{"compound": "ordered Hf0.5Ti0.5O2", "space_group": "P2/c, #13", "system": "Mn incorporated on the Hf sublattice", "method": "ML-HSE", "remark": "further charges may be stable", "acceptor ionization energy (0/−1) [eV]": 1.7}
{"compound": "ScIn3S6 (scandium indium sulfide)", "space_group": "P2_1/m, #11", "system": "Sn incorporated on the In sublattice", "method": "ML-r²SCAN+rVV10 with HSE06 band edges", "remark": "further charges may be stable", "acceptor ionization energy (0/−1) [eV]": 1.5}
{"compound": "BrGa2Te3", "space_group": "C2/m", "system": "Te vacancy", "method": "ML-HSE", "remark": "further charges may be stable", "acceptor ionization energy (0/−1) [eV]": 1.1}
{"compound": "C25H24AgN8O3P", "space_group": "P1, #1", "system": "P vacancy", "method": "ML-HSE", "remark": "further charges may be stable", "acceptor ionization energy (0/−1) [eV]": 2.1}
{"compound": "SnO2 (tin oxide)", "space_group": "Pca2_1, #29", "system": "Co incorporated on the Sn sublattice", "method": "ML-PBE0", "remark": "further charges may be stable", "acceptor ionization energy (0/−1) [eV]": 1.7}
{"compound": "BaSi6N8", "space_group": "Imm2, #44", "system": "C incorporated on the N sublattice", "method": "ML-HSE", "remark": "further charges may be stable", "acceptor ionization energy (0/−1) [eV]": 1.6}
{"compound": "pyrite-type MgO2", "system": "N incorporated on the O sublattice", "method": "ML-HSE", "remark": "further charges may be stable", "acceptor ionization energy (0/−1) [eV]": 3.3}
{"compound": "C15H22N2", "space_group": "P2_1, #4", "system": "C antisite on the N site", "method": "ML-HSE", "remark": "further charges may be stable", "acceptor ionization energy (0/−1) [eV]": 3.6}